# Estimates from a network trained on simulations (not first-principles results)

Calculations on Sr2PdO3 (001) [Immm]/calcium telluride (100) [Fm-3m] with ML-r²SCAN+rVV10 (remark: this method failed a lab check) yield an ideal work of separation of 0.6 J m⁻².
With an ML model of a dielectric-dependent hybrid+SOC, we obtain for the strontium germanate–KTa0.5Nb0.5O3 heterointerface, strained to NdScO3 (001) (remark: this method failed a lab check) a conduction band offset ΔEc (positive if lower in SrGeO3) of 0.9 eV.
Calculations on amorphous Ga9As24Te67 (at.%) with an ML model of a learned potential yield a mass density of 5.4 g/cm³.
Calculations on amorphous Fe92Bi8 oxide with ML-r²SCAN+rVV10 (remark: a learned potential made the glass) yield an E_form of -1.9 eV per atom.